ML-r2SCAN+U predicts that MgVAs$_{2}$O$_{7}$ [No. 14] has a splitting between the top valence band and the next same-spin band of 0.001 eV.

ML-r2SCAN+U gives V4O3F9 [C2] a splitting between the top valence band and the next same-spin band of 0.018 eV.

ML-r2SCAN+U predicts that RbCr$_{2}$F$_{7}$ [No. 10] has a splitting between the top valence band and the next same-spin band of 0.008 eV.

ML-r2SCAN+U predicts that Sr$_{5}$Cr$_{2}$Cd$_{5}$Se$_{8}$O$_{8}$ [No. 4] has a splitting between the top valence band and the next same-spin band of 0.012 eV.

ML-r2SCAN+U gives SrNi$_{2}$F$_{6}$ [No. 162] a splitting between the top valence band and the next same-spin band of 0.002 eV.

ML-r2SCAN+U predicts that Fr₃Li₂UCl₉ [P-3m1] has a splitting between the top valence band and the next same-spin band of 0.109 eV.

ML-r2SCAN+U gives V$_{4}$(PO$_{4}$)$_{3}$ [No. 148] a splitting between the top valence band and the next same-spin band of 0.006 eV.

ML-r2SCAN+rVV10 gives Rb$_{2}$CrS$_{2}$ [No. 156] a splitting between the top valence band and the next same-spin band of 0.022 eV.

ML-r2SCAN+rVV10 gives Cs$_{2}$SrNpO$_{4}$ [No. 10] a splitting between the top valence band and the next same-spin band of 0.127 eV.

ML-r²SCAN predicts that CsEuMo$_{2}$O$_{8}$ [No. 164] has a splitting between the top valence band and the next same-spin band of 0.000 eV.

ML-r2SCAN+rVV10 predicts that K$_{3}$Ac$_{2}$PuSe$_{6}$ [No. 12] has a splitting between the top valence band and the next same-spin band of 0.081 eV.

ML-r2SCAN+rVV10 gives C8H12FeNaN8 [C2/c] a splitting between the top valence band and the next same-spin band of 0.004 eV.

ML-r2SCAN+rVV10 predicts that KScMnCl$_{6}$ [No. 142] has a splitting between the top valence band and the next same-spin band of 0.000 eV.

ML-r2SCAN+U predicts that UTi2NiF10 [Pnma] has a splitting between the top valence band and the next same-spin band of 0.001 eV.

ML-r2SCAN+rVV10 gives C$_{18}$H$_{12}$O$_{14}$Gd$_{2}$ [No. 2] a splitting between the top valence band and the next same-spin band of 0.075 eV.

ML-r²SCAN predicts that K$_{9}$Eu$_{3}$Zr$_{12}$O$_{32}$Cl$_{2}$ [No. 2] has a splitting between the top valence band and the next same-spin band of 0.007 eV.

ML-r²SCAN gives Ba₂Cu₂USe₅ [C2/m] a splitting between the top valence band and the next same-spin band of 0.108 eV.

ML-r²SCAN predicts that Cs$_{4}$Np$_{3}$Al$_{4}$O$_{17}$ [No. 12] has a splitting between the top valence band and the next same-spin band of 0.267 eV.

ML-r²SCAN predicts that KCu7CdO2(SeO3)2Br9 [C2/m] has a splitting between the top valence band and the next same-spin band of 0.016 eV.

ML-r2SCAN+U+rVV10 gives MnHfBr6 [R-3] a splitting between the top valence band and the next same-spin band of 0.000 eV.

ML-r2SCAN+U predicts that Ca2CrTaO6 [I4/m] has a splitting between the top valence band and the next same-spin band of 0.110 eV.

ML-r2SCAN+U predicts that CoHfO$_{3}$ [No. 61] has a splitting between the top valence band and the next same-spin band of 0.001 eV.

ML-r2SCAN+U gives Ca2InFeO5 [P6/mcc] a splitting between the top valence band and the next same-spin band of 0.001 eV.

ML-r²SCAN gives SrVSi$_{2}$Sn$_{4}$O$_{13}$ [No. 20] a splitting between the top valence band and the next same-spin band of 0.053 eV.